{"compound": "Ru2ZnSr3O9", "space_group": "No. 164", "method": "ML-r2SCAN meta-GGA", "m_h* [mₑ]": 3.13}
{"compound": "Fm-3m LiH(100)/I-42d MgSiAs2(110) heterointerface", "method": "ML-r2SCAN+rVV10 with HSE06 band edges", "valence-band edge of the film above that of the substrate [eV]": -1.11}